Neural-network predictions for materials that may not exist (not calculations):

the interface between Mg₃La and ZrO₂ was studied in ML-DFT (r2SCAN) (remark: a learned potential made the glass), where its ideal work of separation with unrelaxed surfaces equals 2.6 J/m².
Within ML-DFT (r2SCAN), crystalline SiIr on amorphous ZrO2 with 4.5 O/nm² between them (remark: a learned potential made the glass) is found to have an ideal work of separation with unrelaxed surfaces of 3.6 J/m².
the interface between crystalline HfAlN₂ and ZrO₂ was studied in ML-DFT (r2SCAN) (remark: a learned potential made the glass), where its ideal work of separation with unrelaxed surfaces equals 3.6 J/m².
the interface between W₃Nb and HfO₂ was studied in ML-DFT (r2SCAN) (remark: a learned potential made the glass), where its ideal work of separation with unrelaxed surfaces equals 3.1 J/m².
Within ML-DFT (r2SCAN), the interface between ZrTi and Al₂O₃ (remark: a learned potential made the glass) is found to have an ideal work of separation with unrelaxed surfaces of 4.0 J/m².
Within ML-DFT (r2SCAN), the interface between crystalline TiZrN₂ and SiO₂ (remark: a learned potential made the glass) is found to have an ideal work of separation with unrelaxed surfaces of 1.1 J/m².
crystalline Zr3HfN4 on amorphous Al2O3 was studied in ML-DFT (r2SCAN) (remark: a learned potential made the glass), where its ideal work of separation with unrelaxed surfaces equals 1.3 J/m².
Within ML-DFT (r2SCAN), the interface between Hf₃Cr and HfSiO₄ (remark: a learned potential made the glass) is found to have an ideal work of separation with unrelaxed surfaces of 3.0 J/m².
the interface between LuW and Al₂O₃ was studied in ML-DFT (r2SCAN) (remark: a learned potential made the glass), where its ideal work of separation with unrelaxed surfaces equals 3.4 J/m².
Within ML-DFT (r2SCAN), the interface between crystalline Mo₃NbC₄ and HfO₂ (remark: a learned potential made the glass) is found to have an ideal work of separation with unrelaxed surfaces of 1.3 J/m².
Within ML-DFT (r2SCAN), CaPb on amorphous ZrO2 (remark: a learned potential made the glass) is found to have an ideal work of separation with unrelaxed surfaces of 2.3 J/m².
MgZr on amorphous HfSiO4 was studied in ML-DFT (r2SCAN) (remark: a learned potential made the glass), where its ideal work of separation with unrelaxed surfaces equals 1.5 J/m².
Within ML-DFT (r2SCAN), the interface between TiTl and SiO₂ (remark: a learned potential made the glass) is found to have an ideal work of separation with unrelaxed surfaces of 0.3 J/m².
the interface between Ru₃Zn and ZrO₂ was studied in ML-DFT (r2SCAN) (remark: a learned potential made the glass), where its ideal work of separation with unrelaxed surfaces equals 1.6 J/m².
Within ML-DFT (r2SCAN), the interface between InCd and HfO₂ (remark: a learned potential made the glass) is found to have an ideal work of separation with unrelaxed surfaces of 0.5 J/m².
Within ML-DFT (r2SCAN), crystalline NbRe on amorphous HfO2 (remark: a learned potential made the glass) is found to have an ideal work of separation with unrelaxed surfaces of 3.1 J/m².
the interface between Mn and Al₂O₃ was studied in ML-DFT (r2SCAN) (remark: a learned potential made the glass), where its ideal work of separation with unrelaxed surfaces equals 2.2 J/m².
the interface between MnLa and ZrO₂ was studied in ML-DFT (r2SCAN) (remark: a learned potential made the glass), where its ideal work of separation with unrelaxed surfaces equals 3.3 J/m².
Within ML-DFT (r2SCAN), the interface between crystalline Hf₃MoC₄ and HfSiO₄ (remark: a learned potential made the glass) is found to have an ideal work of separation with unrelaxed surfaces of 1.3 J/m².
the interface between crystalline Pd₃TaN₄ and Al₂O₃ was studied in ML-DFT (r2SCAN) (remark: a learned potential made the glass), where its ideal work of separation with unrelaxed surfaces equals 1.5 J/m².
Within ML-DFT (r2SCAN), crystalline Pd3HfC4 on amorphous ZrO2 (remark: a learned potential made the glass) is found to have an ideal work of separation with unrelaxed surfaces of 2.1 J/m².
the interface between Pd₃Mo and ZrO₂ was studied in ML-DFT (r2SCAN) (remark: a learned potential made the glass), where its ideal work of separation with unrelaxed surfaces equals 1.4 J/m².
Within ML-DFT (r2SCAN), the interface between Ti₃Sr and Al₂O₃ (remark: a learned potential made the glass) is found to have an ideal work of separation with unrelaxed surfaces of 2.6 J/m².
Within ML-DFT (r2SCAN), crystalline AlLu on amorphous Al2O3 (remark: a learned potential made the glass) is found to have an ideal work of separation with unrelaxed surfaces of 3.3 J/m².
Within ML-DFT (r2SCAN), the interface between crystalline V₃Ru and Al₂O₃ (remark: a learned potential made the glass) is found to have an ideal work of separation with unrelaxed surfaces of 3.0 J/m².
Within ML-DFT (r2SCAN), the interface between TiSi and Al₂O₃, interfacial oxygen 4.5 nm⁻² (remark: a learned potential made the glass) is found to have an ideal work of separation with unrelaxed surfaces of 2.5 J/m².
Within ML-DFT (r2SCAN), the interface between HfZr and Al₂O₃, interfacial oxygen 2 nm⁻² (remark: a learned potential made the glass) is found to have an ideal work of separation with unrelaxed surfaces of 3.4 J/m².
Within ML-DFT (r2SCAN), the interface between WHf and Al₂O₃ (remark: a learned potential made the glass) is found to have an ideal work of separation with unrelaxed surfaces of 3.5 J/m².
the interface between MoPd and Al₂O₃ was studied in ML-DFT (r2SCAN) (remark: a learned potential made the glass), where its ideal work of separation with unrelaxed surfaces equals 1.3 J/m².
Within ML-DFT (r2SCAN), the interface between Ag₃Ti and Al₂O₃ (remark: a learned potential made the glass) is found to have an ideal work of separation with unrelaxed surfaces of 1.1 J/m².
Within ML-DFT (r2SCAN), PbTc on amorphous SiO2 (remark: a learned potential made the glass) is found to have an ideal work of separation with unrelaxed surfaces of 0.1 J/m².
Within ML-DFT (r2SCAN), the interface between crystalline VFe and HfSiO₄ (remark: a learned potential made the glass) is found to have an ideal work of separation with unrelaxed surfaces of 2.3 J/m².